## RuS2 (Pnnm), at 300 K
ML-DFT-r2SCAN results
isochoric heat capacity per unit volume: 2.3 MJ/(m³ K)